# Estimates from a network trained on simulations (not first-principles results)

With ML-r²SCAN, we obtain for Th4Mn4Ga3Mo2C8 [P-4m2] an estimated E$_{gap}$ of 0.00 eV.